Estimates from a network trained on simulations for known or invented materials (not first-principles results):

When K2WO4 (Pnma, orthorhombic) is calculated with ML-r²SCAN+rVV10, the estimated bandgap is 5.5 eV.

When SnSe monolayer contacted by VN (100) is calculated with ML-r²SCAN+rVV10 with HSE06 band edges (remark: this method failed a lab check), the n-type SBH is 0.4 eV.